According to ML-HSE06 hybrid DFT, CsF4H3 (No. 167) has an electronic part of the relative permittivity (ε_el) of 1.9.

According to ML-r2SCAN and r2SCAN+rVV10, Na2O3Sn2 (No. 62) has an electronic part of the relative permittivity (ε_el) of 4.4.

At the ML-r2SCAN meta-GGA level, Y2Mg2TiSe2O15 (C2/c) shows an electronic part of the relative permittivity (ε_el) of 3.7.

According to ML-r2SCAN meta-GGA, Ba2Mg3B10O20 (P-1) has an electronic part of the relative permittivity (ε_el) of 2.7.

At the ML-r2SCANh level, N3Rb (No. 123) shows an electronic part of the relative permittivity (ε_el) of 2.3.

At the ML-HSE06 hybrid DFT level, PtSeO4 (C2/c) shows an electronic part of the relative permittivity (ε_el) of 3.6.

According to ML-r2SCAN meta-GGA, Ba6O8Zr (No. 225) has a r2SCAN high-frequency relative permittivity of 3.7.

At the ML-r2SCAN and r2SCAN+rVV10 level, Al3AsBiP5 (No. 87) shows an electronic part of the relative permittivity (ε_el) of 12.

According to ML-HSE06 hybrid DFT, CuNpS2 (P21/c) has an electronic part of the relative permittivity (ε_el) of 9.

According to ML-r2SCAN meta-GGA, C2CsNa (No. 57) has an electronic part of the relative permittivity (ε_el) of 2.9.

At the ML-r2SCAN meta-GGA level, Ca2CoAlAs2S (P2/m) shows a r2SCAN high-frequency relative permittivity of 12.

At the ML-HSE06 hybrid DFT level, CLaNaO2S2 (No. 143) shows an electronic part of the relative permittivity (ε_el) of 3.6.